{"formula": "SrAlFe27Ag2Sn5", "sg": "P-3m1", "xc": "ML-DFT (r2SCAN)", "spectral width of the hyperbolic regime [eV]": 0.000}
{"formula": "Cu3Au8Ga2", "sg": "P2/m", "xc": "ML-DFT (r2SCAN)", "spectral width of the hyperbolic regime [eV]": 0.000}
{"formula": "orthorhombic HgTa₂In₁₀", "sg": "Fmmm, no. 69", "xc": "ML-DFT (r2SCAN)", "spectral width of the hyperbolic regime [eV]": 0.000}
{"formula": "hexagonal Nb₁₅Si₈P₆Ir", "sg": "P6₃/mmc, no. 194", "xc": "ML-DFT (r2SCAN)", "spectral width of the hyperbolic regime [eV]": 0.000}
{"formula": "Sc2Au3As", "sg": "P21/c", "xc": "ML-DFT (r2SCAN)", "spectral width of the hyperbolic regime [eV]": 0.000}
{"formula": "hexagonal MgInNi₃Pt₈", "sg": "P-6m2, no. 187", "xc": "ML-DFT (r2SCAN)", "spectral width of the hyperbolic regime [eV]": 0.000}
{"formula": "MgTiRu2", "sg": "P4/mmm", "xc": "ML-DFT (r2SCAN)", "spectral width of the hyperbolic regime [eV]": 0.000}
{"formula": "hexagonal ordered CrSb₀.₅As₀.₅", "sg": "P6₃/mmc, no. 194", "xc": "ML-DFT (r2SCAN)", "spectral width of the hyperbolic regime [eV]": 0.000}
{"formula": "monoclinic Pd₂InGeSe₄", "sg": "C2/m, no. 12", "xc": "ML-DFT (r2SCAN)", "spectral width of the hyperbolic regime [eV]": 0.000}
{"formula": "tetragonal Na₄InSn₃", "sg": "I4/mcm, no. 140", "xc": "ML-DFT (r2SCAN)", "spectral width of the hyperbolic regime [eV]": 0.006}
{"formula": "hexagonal HfScFeMo", "sg": "P6₃/mmc, no. 194", "xc": "ML-DFT (r2SCAN)", "spectral width of the hyperbolic regime [eV]": 0.000}
{"formula": "trigonal Nb₄Sn₆Pd₇Au₃", "sg": "P3m1, no. 156", "xc": "ML-DFT (r2SCAN)", "spectral width of the hyperbolic regime [eV]": 0.000}
{"formula": "tetragonal PtPSe₄", "sg": "P4/nmm, no. 129", "xc": "ML-r2SCAN+rVV10", "spectral width of the hyperbolic regime [eV]": 0.257}
{"formula": "tetragonal LaFePdMo₂", "sg": "I-4m2, no. 119", "xc": "ML-DFT (r2SCAN)", "spectral width of the hyperbolic regime [eV]": 0.000}
{"formula": "tetragonal Ta₄SNi", "sg": "P4/mcc, no. 124", "xc": "ML-DFT (r2SCAN)", "spectral width of the hyperbolic regime [eV]": 0.000}
{"formula": "InFe3Ge2PdPt3", "sg": "P1", "xc": "ML-DFT (r2SCAN)", "spectral width of the hyperbolic regime [eV]": 0.000}
{"formula": "hexagonal Ca₂AgAuBi₂", "sg": "P-6m2, no. 187", "xc": "ML-r2SCAN+rVV10", "spectral width of the hyperbolic regime [eV]": 0.000}
{"formula": "orthorhombic Mg₆PdCu₂", "sg": "Immm, no. 71", "xc": "ML-DFT (r2SCAN)", "spectral width of the hyperbolic regime [eV]": 0.000}
{"formula": "Sr2SiSb4", "sg": "Cmcm", "xc": "ML-r2SCAN+rVV10", "spectral width of the hyperbolic regime [eV]": 0.555}
{"formula": "ScGaIn2", "sg": "P4/mmm", "xc": "ML-DFT (r2SCAN)", "spectral width of the hyperbolic regime [eV]": 0.000}
{"formula": "orthorhombic La₂Ir₃Al₅", "sg": "Ibam, no. 72", "xc": "ML-DFT (r2SCAN)", "spectral width of the hyperbolic regime [eV]": 0.000}
{"formula": "tetragonal La₄HfSiPt₆", "sg": "P4/mmm, no. 123", "xc": "ML-DFT (r2SCAN)", "spectral width of the hyperbolic regime [eV]": 0.000}
{"formula": "Ba3AuO", "sg": "C2/m", "xc": "ML-r2SCAN+rVV10", "spectral width of the hyperbolic regime [eV]": 0.000}
{"formula": "rhombohedral Sc₂MnNi₂Pd₂", "sg": "R-3m, no. 166", "xc": "ML-DFT (r2SCAN)", "spectral width of the hyperbolic regime [eV]": 0.000}